Estimated by a model fitted to DFT

Al4C3(0001)/CdCl2(0001) / ML-predicted r2SCAN+rVV10 / work of separation 0.27 J/m²
Ra(110)/Tm(10-11) / ML-predicted r2SCAN+rVV10 / work of separation 1.2 J/m²
Immm Nb3B4(001) on Fm-3m SrTe(100) / ML-predicted r2SCAN+rVV10 (remark: this method failed a lab check: work of separation) / work of separation 1.18 J/m²
SrPd5(0001)/Ac(111) / ML-predicted r2SCAN+rVV10 / work of separation 3.96 J/m²
NbBO4(110)/MgGeAs2(110) / ML-predicted r2SCAN+rVV10 / work of separation 0.82 J/m²
Ni3N(0001)/WSi2(001) / ML-predicted r2SCAN+rVV10 / work of separation 4.89 J/m²
Zr(0001)/Nb(100) / ML-predicted r2SCAN+rVV10 / work of separation 3.88 J/m²
Mo3Ga(110)/Co2B(211) / ML-predicted r2SCAN+rVV10 / work of separation 4.64 J/m²
Li2Te(111)/Ba4As2O(101) / ML-predicted r2SCAN+rVV10 / work of separation 0.57 J/m²
Nb6C5(110)/NiSi2(110) / ML-predicted r2SCAN+rVV10 / work of separation 2.76 J/m²
Hf5Ge3(10-11)/Fe(110) / ML-predicted r2SCAN+rVV10 / work of separation 3.66 J/m²
TiN(001) deposited on Mo-terminated Mo3Si(001) / ML-predicted r2SCAN+rVV10 (remark: this method has passed no lab check, and failed one on pairs that react) / work of separation 2.37 J/m²
Cmc21 MoP2(010) on I-42d SiO2(001) / ML-predicted r2SCAN+rVV10 (remark: this method failed a lab check: work of separation) / work of separation 1.41 J/m²
Li2S(110)/AgLaOS(001) / ML-predicted r2SCAN+rVV10 / work of separation 0.82 J/m²
NdTe(100)/TbHg(110) / ML-predicted r2SCAN+rVV10 / work of separation 1.42 J/m²
PdCu3(100)/LiCoO2(10-14) / ML-predicted r2SCAN+rVV10 (remark: this method failed a lab check: work of separation) / work of separation 1.68 J/m²
Mo5Ge3(100)/YCu5(10-10) / ML-predicted r2SCAN+rVV10 / work of separation 2.4 J/m²
V3Sb(110)/LaPd3(100) / ML-predicted r2SCAN+rVV10 / work of separation 4.56 J/m²
YGa2(0001)/FePt(101) / ML-predicted r2SCAN+rVV10 / work of separation 3.29 J/m²
Fd-3m C(111) on P63mc ZnS(0001)A / ML-predicted r2SCAN+rVV10 / work of separation 1.58 J/m²
TiIr3(110)/RbTmS2(0001) / ML-predicted r2SCAN+rVV10 (remark: this method failed a lab check: work of separation) / work of separation 0.47 J/m²
LaMg3(110)/Li(100) / ML-predicted r2SCAN+rVV10 / work of separation 1.17 J/m²
C2/c ZnSiO3(100) on R3m MoS2(0001) / ML-predicted r2SCAN+rVV10 / work of separation 0.45 J/m²
Ag(111) on B-ended MoB2(0001) (rhombohedral MoB2 structure) / ML-predicted r2SCAN+rVV10 (remark: this method has passed no lab check, and failed one on pairs that react) / work of separation 2.25 J/m²